{"formula": "CaV2Ir2", "sg": "I4/mmm", "xc": "ML-r²SCAN", "R(550 nm) [%]": 46}
{"formula": "MnCoSi2", "sg": "P4/mmm", "xc": "ML-r²SCAN", "Young's modulus (Y) [GPa]": 327}
{"formula": "bcc Ta(110) on rhombohedral CsGeI3(11-20)", "xc": "ML-r2SCAN+rVV10 with HSE06 band edges", "remark": "this method failed a lab check", "hole barrier height [eV]": 0.0}
{"formula": "Cr1 Nb2 O16 Ru2 Ti3", "sg": "Pm, monoclinic", "xc": "ML-HSE06", "estimated smallest valence-to-conduction band separation at the same k-point [eV]": 1.4}